{"compound": "YAgSe2", "space_group": "C2/m", "system": "at a temperature of 300 K", "method": "ML-r2SCAN", "four-phonon percentage of the total scattering rate of heat-carrying phonons": 20}